Surrogate-model predictions

Mg (0001) bonded to Ta₂O₅ (111) was studied in ML-estimated r²SCAN+rVV10 (remark: this method failed a lab check: a work of adhesion's change between two substrates), where its separation work equals 1.08 J/m2.
Ir (001) bonded to N-terminated Ti₃AlN (001) was studied in ML-estimated r²SCAN+rVV10 (remark: this method has passed no lab check, and failed one on pairs that react), where its separation work equals 5.05 J/m2.
B2 ErMg (100) deposited on spinel MgIn₂S₄ (100) was studied in ML-estimated r²SCAN+rVV10 (remark: this method failed a lab check: work of separation), where its ideal work of separation (W_sep) equals 3.46 J/m2.
Within ML-estimated r²SCAN+rVV10, C15 HfMo₂ (100) deposited on orthorhombic Cr₃C₂ (001) is found to have an ideal work of separation (W_sep) of 5.24 J/m2.
Within ML-estimated r²SCAN+rVV10, hexagonal BaAg₅ (11-21) deposited on β-Ta₂N (10-10) is found to have an ideal work of separation (W_sep) of 2.32 J/m2.
Within ML-estimated r²SCAN+rVV10, orthorhombic NiGe (101) deposited on hexagonal YCu₅ (10-10) is found to have an ideal work of separation (W_sep) of 2.94 J/m2.
Pb (111) bonded to rutile-structured GeO₂ (110) was studied in ML-estimated r²SCAN+rVV10 (remark: this method failed a lab check: a work of adhesion's change between two substrates), where its separation work equals 0.72 J/m2.
Within ML-estimated r²SCAN+rVV10, I4/mcm Nb5Ge3(110) on P63/mcm Ti5Si3(10-10) is found to have an ideal work of separation (W_sep) of 4.34 J/m2.
rhombohedral GeTe (11-20) deposited on monoclinic BaBiO₃ (010) was studied in ML-estimated r²SCAN+rVV10, where its ideal work of separation (W_sep) equals 1.28 J/m2.
cubic BaSnO₃ (100) deposited on cubic RbGeI₃ (100) was studied in ML-estimated r²SCAN+rVV10, where its ideal work of separation (W_sep) equals 0.83 J/m2.
Within ML-estimated r²SCAN+rVV10, cubic HfRu (111) deposited on zinc-blende AlSb (111)B (remark: this method failed a lab check: work of separation) is found to have an ideal work of separation (W_sep) of 3.79 J/m2.
Within ML-estimated r²SCAN+rVV10, P-6m2 ZrTe(10-11) on Pm-3m BaZrO3(110) (remark: this method failed a lab check: work of separation) is found to have an ideal work of separation (W_sep) of 1.62 J/m2.
Within ML-estimated r²SCAN+rVV10, Pd (001) bonded to NiSi (011) (remark: this method has passed no lab check, and failed one on pairs that react) is found to have a separation work of 4.28 J/m2.
Within ML-estimated r²SCAN+rVV10, P63/mmc V2AlC(0001) on R-3 BiI3(01-12) (remark: this method failed a lab check: work of separation) is found to have an ideal work of separation (W_sep) of 2.23 J/m2.
C40 NbGe₂ (10-10) deposited on cubic Cu₃TaSe₄ (110) was studied in ML-estimated r²SCAN+rVV10 (remark: this method failed a lab check: work of separation), where its ideal work of separation (W_sep) equals 1.22 J/m2.
perovskite Ti₃AlC (110) deposited on tetragonal AgInS₂ (110) was studied in ML-estimated r²SCAN+rVV10 (remark: this method failed a lab check: work of separation), where its ideal work of separation (W_sep) equals 3.31 J/m2.